Values estimated by a neural network for real and hypothetical materials (not simulated directly).

amorphous tungsten zirconium oxide (Zr/(W+Zr) = 0.21)
functional: ML-r²SCAN+rVV10
remark: a learned potential made the glass
ρ: 5.36 g/cm³

amorphous Si55La37Hf8 oxynitride with 30% N
functional: ML-r²SCAN+rVV10
remark: a learned potential made the glass
ρ: 4.89 g/cm³

amorphous Al59Si35Pb6 oxide
functional: ML-r²SCAN+rVV10
remark: a learned potential made the glass
ρ: 3.17 g/cm³

amorphous Zn–Te–Se–S (53 at.% Zn, 26 at.% Te, 14 at.% Se and 7 at.% S)
functional: ML-r²SCAN+rVV10
remark: a learned potential made the glass
ρ: 5.19 g/cm³

amorphous In65Mo35 oxide
functional: ML-r²SCAN+rVV10
remark: a learned potential made the glass
ρ: 6.41 g/cm³

amorphous Ge–As–Se (6 at.% Ge, 32 at.% As and 62 at.% Se)
functional: ML-r²SCAN+rVV10
remark: a learned potential made the glass
ρ: 4.34 g/cm³

amorphous indium tellurium oxide (Te/(In+Te) = 0.08)
functional: ML-r²SCAN+rVV10
remark: a learned potential made the glass
ρ: 6.77 g/cm³

amorphous SiBMgOx (Si:B:Mg = 50:26:24)
functional: ML-r²SCAN+rVV10
remark: a learned potential made the glass
ρ: 2.35 g/cm³